1. K0.5Na0.5TaO3/Ca0.5Pb0.5Hf0.75Ti0.25O3 heterojunction, strained to KTaO3 (001): an ML model of a dielectric-dependent hybrid with spin–orbit coupling (remark: this method failed a lab check) electron barrier from K0.5Na0.5TaO3 into Ca0.5Pb0.5Hf0.75Ti0.25O3 0.7 eV